Estimates for ideal, clean interfaces

[ML-estimated r2SCAN+rVV10] I4/mmm In(110) on P-3m1 HfS2(0001) (remark: this method failed a lab check: work of separation): ideal work of separation = 0.43 J/m²
[ML-estimated r2SCAN+rVV10] tetragonal TaP(001) covered by L10 NbIr(101): ideal work of separation = 4.85 J/m²
[ML-estimated r2SCAN+rVV10] hexagonal TaSi2(0001) covered by bcc Na(100): ideal work of separation = 1.05 J/m²
[ML-estimated r2SCAN+rVV10] cubic BaO(100) covered by marcasite-type CuSe2(010) (remark: this method failed a lab check: work of separation): ideal work of separation = 0.55 J/m²
[ML-estimated r2SCAN+rVV10] rhombohedral RbNdSe2(10-11) covered by monoclinic NdSe2(100): ideal work of separation = 0.42 J/m²
[ML-estimated r2SCAN+rVV10] rhombohedral Sr3P2O8(0001) covered by cubic CdTe(111)B: ideal work of separation = 0.49 J/m²
[ML-estimated r2SCAN+rVV10] orthorhombic BiInO3(100) covered by hexagonal PdTe(10-10) (remark: this method failed a lab check: work of separation): ideal work of separation = 0.56 J/m²
[ML-estimated r2SCAN+rVV10] fcc Rh(100) covered by tetragonal Pd4S(110): ideal work of separation = 3.74 J/m²
[ML-estimated r2SCAN+rVV10] trigonal Li2CeP2(0001) covered by monoclinic TaSe3(10-1) (remark: this method failed a lab check: work of separation): ideal work of separation = 0.36 J/m²
[ML-estimated r2SCAN+rVV10] C15 YNi2(111) covered by hexagonal NiAs(10-10): ideal work of separation = 3.17 J/m²
[ML-estimated r2SCAN+rVV10] orthorhombic RuAs2(101) covered by cubic FeRh(100) (remark: this method failed a lab check: work of separation): ideal work of separation = 3.27 J/m²
[ML-estimated r2SCAN+rVV10] β-YSF(10-10) covered by L12 ThRh3(100) (remark: this method failed a lab check: work of separation): ideal work of separation = 1.9 J/m²